Estimated by a model fitted to DFT

Compound; Functional; Work of separation [J/m²]
hexagonal Ta4AlC3 (0001) covered by δ-NbN (100); ML-r2SCAN+rVV10; 3.08